Properties predicted by machine learning for real and hypothetical materials (not calculations)

## La₄MgZn₂Ga (R-3m, No. 166)
ML-r²SCAN results
cohesive energy with SOC: 3.19 eV per atom

## CaLaCu (Cmcm, No. 63)
ML-r²SCAN results
cohesive energy with SOC: 3.36 eV per atom

## Hf₂O(SO₄)₃ (P-31m, No. 162)
ML-r²SCAN results
cohesive energy with SOC: 5.37 eV per atom

## Li4AgSnBi3S3Cl12 (C2)
ML-r²SCAN results
cohesive energy with SOC: 2.93 eV per atom

## NbPt₁₂Ga₃ (P4/mmm, No. 123)
ML-r²SCAN results
cohesive energy with SOC: 5.31 eV per atom

## Rb₂SnGe₃O₉ (P6₃/m, No. 176)
ML-r²SCAN results
cohesive energy with SOC: 4.72 eV per atom

## Hf₂Zr₄TiNbC₂ (I4/mmm, No. 139)
ML-r²SCAN results
cohesive energy with SOC: 6.47 eV per atom

## Mg2Ni5Pt5 (C2/m)
ML-r²SCAN results
cohesive energy with SOC: 4.66 eV per atom

## CoSb₂Si (R-3m, No. 166)
ML-r²SCAN results
cohesive energy with SOC: 3.52 eV per atom

## Sr2ZnO2(SO4) (P21)
ML-r²SCAN results
cohesive energy with SOC: 4.87 eV per atom

## LaYPdSc (Amm2, No. 38)
ML-r²SCAN results
cohesive energy with SOC: 4.45 eV per atom

## LiBiTe₂ (P-4m2, No. 115)
ML-r2SCAN+rVV10 results
cohesive energy with SOC: 2.46 eV per atom

## Nb2GeZn (P1)
ML-r²SCAN results
cohesive energy with SOC: 4.81 eV per atom

## In6MoSb2 (P-62m)
ML-r²SCAN results
cohesive energy with SOC: 2.67 eV per atom

## HgSnSe₂ (P4/mmm, No. 123)
ML-r2SCAN+rVV10 results
cohesive energy with SOC: 2.62 eV per atom

## LaMgAuSe₃ (P2₁/m, No. 11)
ML-r2SCAN+rVV10 results
cohesive energy with SOC: 4.35 eV per atom

## C₁₀H₁₀AuN₂O₂Se₈ (P2₁/c, No. 14)
ML-r2SCAN+rVV10 results
cohesive energy with SOC: 4.34 eV per atom

## Ba₄Ga₂S₂Se₅ (P4/mbm, No. 127)
ML-r2SCAN+rVV10 results
cohesive energy with SOC: 4.51 eV per atom

## Ca₃Ti₃Cd₂O₁₁ (P-1, No. 2)
ML-r²SCAN results
cohesive energy with SOC: 5.76 eV per atom

## Sc₂Ag₂Al₃Ge (R3m, No. 160)
ML-r²SCAN results
cohesive energy with SOC: 3.90 eV per atom

## Sr₂AlPd₃Bi₄ (P-4m2, No. 115)
ML-r2SCAN+rVV10 results
cohesive energy with SOC: 3.47 eV per atom

## Hf₂Ir₃Pt₃ (Pmmm, No. 47)
ML-r²SCAN results
cohesive energy with SOC: 6.87 eV per atom

## Hf₃Mn₅NiIr₅ (P1, No. 1)
ML-r²SCAN results
cohesive energy with SOC: 5.70 eV per atom

## Sr₃Bi₂O₅Te (P4/mmm, No. 123)
ML-r²SCAN results
cohesive energy with SOC: 4.33 eV per atom